# Properties predicted by machine learning for materials that may not exist

Formula	Symmetry	Functional	Predicted E$_g$ [eV]
AgMgScF$_6$	P-31c	ML-HSE06	5.23
Sr2MgZn2Ag2Au2	Cm	ML-HSE06	0.00